cubic LaAgZn4 (space group F-43m); ML-r2SCAN; bulk modulus B 79 GPa
NiSi (210)/Co (0001) interface; ML-r2SCAN+rVV10 (remark: this method failed a lab check); work of interfacial separation per unit area 3.59 J m⁻²
monolayer antimonene on Ga(010); ML-r2SCAN+rVV10 with HSE06 band edges (remark: this method failed a lab check); n-type SBH 0.78 eV
NiAs2 on AlN(10-10); ML-r2SCAN with HSE06 band edges (remark: this method failed a lab check); n-type SBH 2.69 eV
amorphous Si78N14P4Ti4 oxide; ML-r2SCAN+rVV10 (remark: a learned potential made the glass); formation energy -2.80 eV/atom
rhombohedral Ge3Mn3V4O16 (space group R32), (01-12) slab; ML-r2SCAN+U; IP 5.45 eV
rhombohedral Be9Cd4Fe2S16 (space group R3m); ML-r2SCAN; formation energy -0.95 eV/atom
amorphous Te-Y-Sn-O (cation ratio Te:Y:Sn = 73:22:5); ML-r2SCAN+rVV10 (remark: a learned potential made the glass); mass density 5.43 g/cm³
trigonal ScPaNbInGe2O12 (space group P-3m1), neutral O monovacancy, at the O-rich extreme; ML-r2SCAN; formation enthalpy 4.09 eV
amorphous Zr-Y-Ti-O (cation ratio Zr:Y:Ti = 69:25:6); ML-r2SCAN+rVV10 (remark: a learned potential made the glass); Young modulus 134 GPa
monoclinic La2W3O12 (lanthanum(III) tungstate) (space group C2/c); ML-r2SCAN; effective mass of electrons 3.4 mₑ
amorphous Al-Mg-Sr-O (cation ratio Al:Mg:Sr = 35:33:32); an ML model of a learned potential; mass density 3.51 g/cm³
trigonal Ti8Al4BN3 (space group P-3m1); ML-r2SCAN; bulk modulus B 156 GPa
MgCu2–Ge (111) interface; ML-r2SCAN with HSE06 band edges (remark: this method failed a lab check); n-type SBH 0.52 eV
trigonal Ra3Pb6Te2S7 (space group P-31m); ML-DD-r2SCANH with spin-orbit coupling; estimated energy band gap 1.37 eV
rhombohedral Pb2SeS (space group R-3m), neutral Pb monovacancy, at the Pb-rich extreme; ML-r2SCAN+rVV10; formation enthalpy 1.84 eV
Y16AlGa18AgPt2 (space group Amm2), (102) surface; ML-PBEsol; surface energy σ 1.29 J m⁻²
orthorhombic HfSb (space group Cmcm), (001) slab; ML-r2SCAN; surface energy σ 1.07 J m⁻²
Ca3PbTi4O12 (space group P-1), (221) surface; ML-r2SCAN; IP 6.14 eV
PdSe (space group P42/mbc), N on Se's site; ML-r2SCAN with HSE06 band edges (remark: further charges may be stable); (0/−) thermodynamic transition level above the valence band edge 0.51 eV
film of Mn2Au (001) [I4/mmm] on SrCO3 (100) [Pnma]; ML-r2SCAN+rVV10 with HSE06 band edges (remark: this method failed a lab check); n-type SBH 2.06 eV
tetragonal BaMg2Zr2O7 (space group I4/mmm), (100) slab; ML-r2SCAN; IP 4.84 eV
monoclinic Mn(IO3)2 (manganese iodate) (space group P21); ML-r2SCAN; average linear thermal expansivity at T = 300 K 14.9 ×10⁻⁶ K⁻¹
cubic Cr2MnSn (space group Fm-3m); ML-r2SCAN; average linear thermal expansivity at T = 300 K 18.3 ×10⁻⁶ K⁻¹
MoSe3O (space group Pca21); ML-DD-r2SCANH with spin-orbit coupling; estimated energy band gap 1.65 eV
tetragonal Cr2MnFeAl2 (space group P4mm), (102) slab; ML-r2SCAN; WF 4.47 eV
InP/In0.4375Ga0.5625As0.75P0.25, pseudomorphic on Hg0.25Cd0.75S0.4375Se0.5625(110); ML-HSE06+SOC (remark: this method failed a lab check); VBO (InP − In0.4375Ga0.5625As0.75P0.25) -0.40 eV
monoclinic Sr3HgO4 (space group Cm), (31-3) slab; ML-r2SCAN; surface energy σ 0.57 J m⁻²
amorphous Zr65Ni35 oxynitride with 32% N; ML-r2SCAN (remark: a learned potential made the glass); static dielectric constant ε0 24.6
triclinic LiPb6NiSbSi6O21 (space group P-1); ML-HSE06; estimated energy band gap 3.86 eV
trigonal Y9Ti14Ga12Ag3 (space group P-3m1); ML-r2SCAN; plasma energy 1.31 eV
orthorhombic ScW2B4 (space group Immm); ML-PBEsol; modulus of rigidity (G) 228 GPa